Source of all values: a machine-learned model estimating the named method's output, not calculations or measurements. Some random noise has been added.

Going by ML-predicted r2SCAN, the work of separation for an overlayer of Pt (001) on O-terminated PdCoO2 (0001) with hydrogen at 8.5 atoms per nm² at the buried interface (remark: not checked against measurements) should be about 0.9 J/m2.
Estimated work of separation (relaxed, with the impurity staying on whichever surface gives the lower energy) for Os (0001) on RuSi (110) with carbon at an areal density of 11.9 nm^-2 where the two meet (remark: this method has passed no lab check, and failed one on pairs that react) (ML-predicted r2SCAN+rVV10): 3.32 J/m2.
Evaluating the relaxed work of separation (cost per unit area of detaching the film, with the impurity on the more favourable face) for TiAl (101) on Al-terminated Ti2AlN (0001) with 2.8 fluorine atoms per square nanometre between them (remark: this method has passed no lab check, and failed one on pairs that react) with ML-predicted r2SCAN+rVV10 gives about 2.0 J/m2.
For reference, the ML-predicted r2SCAN relaxed separation work for the Al3Sc (111)/Ti-terminated TiB2 (0001) interface after the addition of chlorine at an areal density of 11.7 nm^-2 (remark: not checked against measurements) is 0.23 J/m2.
What does ML-predicted r2SCAN give for the relaxed work of separation of Pt (001) in contact with Pd-terminated PdCoO2 (0001) across an interface containing 0.82 ML of boron (remark: not checked against measurements)? 4.02 J/m2.
The predicted film-substrate work of separation (including relaxation, with the impurity remaining on the surface where it is more stable) for NiAl (110) in contact with HfN (001) across an interface containing 2.2e14 nitrogen atoms per square centimetre (remark: not checked against measurements), using ML-predicted r2SCAN, is 2.2 J/m2.
With the ML-predicted r2SCAN+rVV10 functional, the relaxed film-substrate work of separation for Co (0001) in contact with Al-terminated Ti2AlC (0001) across an interface containing 1.2e15 atoms/cm² of aluminum (remark: this method has passed no lab check, and failed one on pairs that react) works out to 2.03 J/m2.
